# Properties predicted by machine learning for possibly hypothetical materials (not first-principles results)

| crystal | space group | functional | estimated E$_{g}$ [eV] |
|---|---|---|---|
| hexagonal RuNi$_{2}$Ge$_{3}$ | P6$_{3}$/mmc, No. 194 | ML-DFT-HSE06 | 0.0 |
| Al(BrO3)F2 | P63 | ML-DFT-HSE06 | 6.2 |
| monoclinic BaCaCu$_{2}$H$_{6}$ | C2/c, No. 15 | ML-DFT-HSE06 | 2.1 |
| rhombohedral ZnSi$_{2}$C$_{2}$ | R3m, No. 160 | ML-DFT-HSE06 | 0.1 |
| triclinic BaLa$_{3}$Si$_{2}$SO$_{7}$ | P$\bar{1}$, No. 2 | ML-DFT-HSE06 | 2.3 |
| LiRuO2 | R-3m | ML-GW (G₀W₀@r2SCAN) | 0.8 |
| monoclinic TlLa(CO$_{3}$)$_{2}$ | C2/c, No. 15 | ML-DFT-HSE06 | 5.8 |
| Cs6AlP3 | P21/m | ML-DFT-HSE06 | 1.2 |
| monoclinic LiCaAlN$_{2}$ | P2$_{1}$/c, No. 14 | ML-DD-r2SCANH with spin-orbit coupling | 4.8 |
| monoclinic Zn$_{2}$Zr$_{3}$O$_{8}$ | P2/c, No. 13 | ML-DFT-HSE06 | 5.3 |
| K12BaY13SbS25 | R3 | ML-GW (G₀W₀@r2SCAN) | 2.6 |
| trigonal Rb$_{3}$Bi(AsO$_{4}$)$_{2}$ | P$\bar{3}$m1, No. 164 | ML-DFT-HSE06 | 4.3 |